Estimates, from a fitted model

# ML-estimated bulk modulus [GPa]; ML-estimated thermal conductivity λ [W m⁻¹ K⁻¹]
GdTl6Te3Cl21 | 18.8, 0.427
TaHO2 | 132, 14.2
K2MgSi2O6 | 72, 2.35
Cd8TaHf3 | 92, 23.2
Sr2ZnSe3 | 46.9, 1.29
FeVY | 91, 5.5
ScTl3F6 | 29.9, 0.75
Ni2S | 139, 10.3
GaTmO3 | 185, 7.3
MnRbO2 | 70, 2.74
Cs1.2Na0.8MgC2O6 | 46.5, 1.56
PtHg2Fe4Se8S | 43.6, 1.53
MoSi4 | 175, 22.9
iodine monofluoride | 11.7, 1.21
Ga7YbSi3 (R-3c, #167) | 72, 16.9
CaPBrO2 | 39.1, 2.26